tetragonal InNa2BS4 (I-4), V_Na defect, defect formation energy minimized over growth conditions / ML-r2SCAN with HSE06 band edges (remark: further charges may be stable) / formation energy with Fermi level in mid gap: 0.0 eV
monoclinic RuO7N2 (C2/m), neutral V_Ru defect, Ru-rich growth conditions / ML-r2SCAN meta-GGA / formation energy: 5.5 eV